Estimated by a model fitted to DFT

Ti2N(111) covered by Pd3Sn(100) was studied in surrogate r2SCAN+rVV10, where its work of separation equals 4.41 J/m². Within surrogate r2SCAN+rVV10, BaAu2P4(001) covered by CuInSe2(101) is found to have a work of separation of 0.71 J/m². Si3Ge(112) [diamond structure (110)] covered by LaTaO4(100) was studied in surrogate r2SCAN+rVV10, where its work of separation equals 1.16 J/m². YMg(110) covered by Co2MnSn(111) was studied in surrogate r2SCAN+rVV10, where its work of separation equals 3.48 J/m². the HfSiO4(100)–Cu(001) interface was studied in surrogate r2SCAN+rVV10 (remark: this method failed a lab check: a work of adhesion's change between two substrates), where its work of separation equals 0.92 J/m². Within surrogate r2SCAN+rVV10, Im-3m Na(110) on R-3 YI3(0001) (remark: this method failed a lab check: work of separation) is found to have a work of separation of 0.18 J/m². Rb2PtCl6(111) covered by VNi3(001) was studied in surrogate r2SCAN+rVV10 (remark: this method failed a lab check: work of separation), where its work of separation equals 1.31 J/m². Within surrogate r2SCAN+rVV10, Ti(0001) covered by β-W(110) is found to have a work of separation of 5.63 J/m². Within surrogate r2SCAN+rVV10, the TiC(001)–In(101) interface (remark: this method has passed no lab check, and failed one on pairs that react) is found to have a work of separation of 1.45 J/m². cubic C(100) covered by ScSb(100) was studied in surrogate r2SCAN+rVV10 (remark: this method failed a lab check: work of separation), where its work of separation equals 2.85 J/m². Within surrogate r2SCAN+rVV10, Fe(110) on ZrSi(111) (FeB structure) (remark: this method has passed no lab check, and failed one on pairs that react) is found to have a work of separation of 3.67 J/m². Pm-3n Nb3Sn(110) on P-6m2 NbN(10-10) was studied in surrogate r2SCAN+rVV10, where its work of separation equals 3.81 J/m². Within surrogate r2SCAN+rVV10, LaCu2(10-11) covered by VRh3(110) is found to have a work of separation of 3.6 J/m². Within surrogate r2SCAN+rVV10, the V-terminated V3Si(001)–Li(110) interface (remark: this method has passed no lab check, and failed one on pairs that react) is found to have a work of separation of 1.97 J/m². PdGe(111) covered by MnSb(10-10) was studied in surrogate r2SCAN+rVV10, where its work of separation equals 1.74 J/m². CuSe2(010) covered by VN(100) was studied in surrogate r2SCAN+rVV10, where its work of separation equals 1.01 J/m². Pm-3m HoTl(110) on Fd-3m LuIr2(111) was studied in surrogate r2SCAN+rVV10, where its work of separation equals 3.47 J/m². Within surrogate r2SCAN+rVV10, NiSi2(110) covered by Pt(100) is found to have a work of separation of 4.47 J/m². Within surrogate r2SCAN+rVV10, PbSb2O6(11-20) covered by Ti2InN(0001) (remark: this method failed a lab check: work of separation) is found to have a work of separation of 5.02 J/m². BaAgP(10-10) covered by WSi2(001) was studied in surrogate r2SCAN+rVV10 (remark: this method failed a lab check: work of separation), where its work of separation equals 1.3 J/m². YNiBi(110) covered by Ag2O(110) was studied in surrogate r2SCAN+rVV10, where its work of separation equals 3.65 J/m². TaRu(111) covered by TmIn3(100) was studied in surrogate r2SCAN+rVV10, where its work of separation equals 3.47 J/m². Within surrogate r2SCAN+rVV10, TaC(100) covered by DyH2(111) is found to have a work of separation of 2.07 J/m². CoGa(110) covered by FeNi(001) was studied in surrogate r2SCAN+rVV10, where its work of separation equals 4.06 J/m². Pt(100) covered by AlB2-type YSi2(11-20) was studied in surrogate r2SCAN+rVV10, where its work of separation equals 4.33 J/m². Within surrogate r2SCAN+rVV10, BaMg2Sb2(0001) covered by hexagonal CdSe(10-10) is found to have a work of separation of 0.69 J/m². Fd-3m Lu2Ti2O7(110) on Fm-3m Tl2PtCl6(110) was studied in surrogate r2SCAN+rVV10, where its work of separation equals 0.54 J/m². Pm-3m NdCd(111) on R-3m Ti5Al2C3(0001) was studied in surrogate r2SCAN+rVV10, where its work of separation equals 3.02 J/m². Within surrogate r2SCAN+rVV10, Ag3AsS3(11-20) covered by Mo(110) (remark: this method failed a lab check: work of separation) is found to have a work of separation of 2.54 J/m². GaAs(100) covered by Ac(100) was studied in surrogate r2SCAN+rVV10 (remark: this method failed a lab check: work of separation), where its work of separation equals 2.71 J/m². Within surrogate r2SCAN+rVV10, YbIn(111) covered by bcc W(111) is found to have a work of separation of 3.02 J/m². Sb2Te(0001) covered by fcc Co(111) was studied in surrogate r2SCAN+rVV10, where its work of separation equals 1.68 J/m².